# ML estimates for materials that may not exist (not calculations)

orthorhombic FeAl6(100)/cubic BAs(110); ML-r²SCAN+rVV10 with HSE06 band edges (remark: this method failed a lab check); electron barrier height: 1.42 eV
rutile-type RuO2(100)/ilmenite-type CaSnO3(01-12); ML-r²SCAN+rVV10 with HSE06 band edges (remark: this method failed a lab check); electron barrier height: 2.02 eV
Fm-3m Ag(111) on F-43m AlSb(111)B, fit 3; ML-r²SCAN+rVV10 with HSE06 band edges (remark: this method failed a lab check); electron barrier height: 1.08 eV
Pm-3m NbRh3(110) on Fm-3m PbS(110); ML-r²SCAN+rVV10 with HSE06 band edges (remark: this method failed a lab check); electron barrier height: -0.06 eV
orthorhombic Mo2C(010)/cubic PtP2(110); ML-r²SCAN+rVV10 with HSE06 band edges (remark: this method failed a lab check); electron barrier height: 1.02 eV
cubic SrHg(110)/monoclinic As2S3(010); ML-r²SCAN+rVV10 with HSE06 band edges (remark: this method failed a lab check); electron barrier height: 1.04 eV
Cmcm ZrSi(001) on Pnma SnS(100); ML-r²SCAN+rVV10 with HSE06 band edges (remark: this method failed a lab check); electron barrier height: 0.33 eV
L21 Co2MnSn(111)/orthorhombic Si2CN4(100); ML-r²SCAN+rVV10 with HSE06 band edges (remark: this method failed a lab check); electron barrier height: 3.13 eV
TaN(10-10) (P-62m)/cubic SrF2(111); ML-r²SCAN+rVV10 with HSE06 band edges (remark: this method failed a lab check); electron barrier height: 2.19 eV
bct In(101)/trigonal Cs2PtC2(11-20); ML-r²SCAN+rVV10 with HSE06 band edges (remark: this method failed a lab check); electron barrier height: 0.79 eV
hexagonal TiB2(10-11)/B1 MgO(100); ML-r²SCAN+rVV10 with HSE06 band edges (remark: this method failed a lab check); electron barrier height: 3.27 eV
Pnma NiGe(001) on Fm-3m NaBr(100); ML-r²SCAN+rVV10 with HSE06 band edges (remark: this method failed a lab check); electron barrier height: 2.17 eV